Output of a DFT surrogate for possibly hypothetical materials (not first-principles results).

[ML-r2SCAN+rVV10] Fr₁₃Nb₂In₆As₁₀ [#2]: mean electron effective mass = 2.2 m_e
[ML-r2SCAN+rVV10] a-Nb₆₀Si₄₀ (2.487 g/cc) (remark: a learned potential made the glass): Young's modulus = 199 GPa